Machine-learning estimates, not calculations

According to ML-estimated HSE06, a complex of a C atom at an interstitial site and interstitial Fe in anatase TiO2 has a complex binding energy for total charge +5 of -0.35 eV. At the ML-HSE06 level, As occupying one O site paired with a single Be interstitial at nearest-neighbour distance in β-Ga2O3 shows a binding energy (positive if they attract) (As_O(+5) + Be_i(+2) → As_O–Be_i(+7)) of -2.18 eV. According to ML-estimated HSE06, a nearest-neighbor pair of a F interstitial and Ge substituting for Ga in zinc-blende GaP has a complex binding energy, Ge_Ga(+1) + F_i(-1) → Ge_Ga–F_i(0) of 0.47 eV. According to surrogate HSE06, interstitial F immediately neighbouring P substituting for Si in 3C-SiC has a charge-conserving binding energy for P_Si(+1) + F_i(-1) → P_Si–F_i(0) of 0.41 eV. According to ML-estimated HSE06, niobium at an aluminum site next to scandium in place of one aluminum atom in wurtzite AlN has a reaction energy gain for Nb_Al(-2) + Sc_Al(0) → Nb_Al–Sc_Al(-2) of 0.58 eV. According to ML-estimated HSE06, the Be_In-Zn_In pair in bixbyite In2O3 (Ia-3) has a binding energy when E_F lies at the host's own trapped hole's level of 0.83 eV. According to ML-predicted HSE06, a complex of an arsenic atom occupying a tungsten site and selenium substituting for sulfur in 2H-WS2 (P63/mmc) has a fixed-charge binding energy for As_W(-1) + Se_S(0) → As_W–Se_S(-1) of -0.02 eV. According to surrogate HSE06, the first-neighbour pair formed by one In atom in place of a host As atom and Hf occupying one In site in CuAu-type InGaAs2 (an ordered alloy) has a neutral binding energy of 0.83 eV. According to ML-predicted HSE06, arsenic at a silicon site next to a cadmium atom occupying a silicon site in α-quartz SiO2 has a binding energy (positive if they attract) (As_Si(+1) + Cd_Si(-1) → As_Si–Cd_Si(0)) of 1.56 eV. According to ML-predicted HSE06, Al on Hf's site next to interstitial Be in monoclinic HfO2 has a charge-conserving binding energy for Al_Hf(-1) + Be_i(+2) → Al_Hf–Be_i(+1) of 1.47 eV. At the ML-estimated HSE06 level, a complex of Ga on the Zr sublattice and interstitial K at nearest-neighbour separation in monoclinic ZrO2 shows a binding energy (positive if they attract) (Ga_Zr(+1) + K_i(+1) → Ga_Zr–K_i(+2)) of 0.54 eV. According to ML-HSE06, C on Ga's site next to interstitial Na in wurtzite GaN has a binding energy associated with C_Ga(+1) + Na_i(+1) + 2 e⁻ → C_Ga–Na_i(0) of 0.99 eV. At the ML-HSE06 level, Si replacing an Al atom next to substitutional Sr on the Al sublattice in corundum (Al2O3) shows a binding energy of the neutral pair of 7.2 eV. At the surrogate HSE06 level, a nearest-neighbor pair of silicon at an oxygen site and boron at a tin site in rutile SnO2 shows an energy gain upon B_Sn(-1) + Si_O(+4) → B_Sn–Si_O(+3) of 4.45 eV. According to estimated HSE06, interstitial Cl next to interstitial Cr in Si-I has a E_B (neutral) of 1.07 eV. According to ML-predicted HSE06, a Si_As substitution next to interstitial Cr in zinc-blende GaAs has a binding energy associated with Si_As(-1) + Cr_i(+1) → Si_As–Cr_i(0) of 0.56 eV. At the estimated HSE06 level, F substituting for P immediately neighbouring substitutional Cd on the In site in zinc-blende InP (F-43m) shows a charge-conserving binding energy for Cd_In(-1) + F_P(+2) → Cd_In–F_P(+1) of 1.12 eV. At the ML-estimated HSE06 level, Te on the O site beside B replacing a Zn atom in wurtzite ZnO shows a binding energy with pair and constituents neutral of 0.85 eV. According to estimated HSE06, the Mg-on-Si substitution immediately neighbouring interstitial Mn in Si2N2O (Cmc21) has a reaction energy gain for Mg_Si(-1) + Mn_i(+1) → Mg_Si–Mn_i(0) of 3.24 eV. According to ML-HSE06, gallium at a hafnium site paired with substitutional lithium on the zirconium sublattice in HfZrO4 (Pc) (an ordered alloy) has a fixed-charge binding energy for Ga_Hf(0) + Li_Zr(0) → Ga_Hf–Li_Zr(0) of 1.14 eV. According to estimated HSE06, F on O's site next to Ge on Zn's site in InGaZnO4 (P2/m) (an ordered alloy) has a neutral complex dissociation energy of -0.56 eV. According to surrogate HSE06, Mo on Sc's site next to Y on Sc's site in bixbyite Sc2O3 has a binding energy (positive if they attract) (Fermi level at the conduction band's bottom) of 0.25 eV. According to ML-HSE06, S on O's site next to Sr on La's site in A-La2O3 has an association energy for S_O(+4) + Sr_La(-1) → S_O–Sr_La(+3) of 1 eV. According to estimated HSE06, Br on As's site next to Sc on B's site in cubic BAs (F-43m) has a binding energy associated with Br_As(0) + Sc_B(0) → Br_As–Sc_B(0) of 0.74 eV.